Calculated results with some random noise added

1. C-type Y2O3, germanium substitutional on yttrium adjacent to a zirconium substitutional on yttrium (Ge_{Y}–Zr_{Y}): approximate DFT-HSE06 binding energy of the complex (Ge_{Y}• + Zr_{Y}• → (Ge_{Y}–Zr_{Y})••, energy cost of separating the pair) -0.07 eV
2. AlAs, bromine diffusing interstitially, q=-1: approximate DFT-r2SCAN migration barrier in all three dimensions 0.66 eV
3. CdTe, arsenic substitutional on tellurium adjacent to an indium substitutional on cadmium (As_{Te}–In_{Cd}): approximate DFT-HSE06 binding energy of the complex (Fermi energy at mid-gap, energy cost of separating the pair) 0.53 eV
4. ZnO, sodium substitutional on zinc adjacent to a sodium substitutional on zinc (Na_{Zn}–Na_{Zn}): approximate DFT-HSE06 (remark: a level of Na_Zn may be missing) binding energy of the complex (Na_{Zn}′ + Na_{Zn}′ + h⁺ → (Na_{Zn}–Na_{Zn})′, energy cost of separating the pair) 0.51 eV